A fitted model's guesses:

With ML-r2SCAN, we obtain for Ca6Al2CuSb9Pt12 (I-4m2) a reflectance (650 nm) of 50 %.
Calculations on Y4Zn3Ga8Cu4Pt (R-3m) with ML-r2SCAN yield a reflectance (650 nm) of 56 %.
With ML-r2SCAN, we obtain for La2Ni4GaGe (P-3m1) a reflectance (650 nm) of 54 %.
Calculations on Ca2In3Sb (R-3m) with ML-r2SCAN yield a reflectance (650 nm) of 68 %.